ML-DFT-r2SCAN gives Hf10Zn3Ga5Ni6Pt (space group Pmm2, no. 25) a formation energy per atom of -0.59 eV per atom. ML-DFT-r2SCAN gives Hf2Co4InSi (space group P3m1, no. 156) a free-carrier plasma frequency of 2.09 eV. ML-DFT-r2SCAN gives a CuInSnS4(100) slab (space group I-4, no. 82) a VBM depth below vacuum of 5.90 eV. ML-r²SCAN with HSE06 band edges predicts that a chlorine-on-oxygen substitution in Rb6Si2O7 (space group P21/c, no. 14) (remark: further charges may be stable) has an acceptor ionization energy (-/0) of 4.14 eV.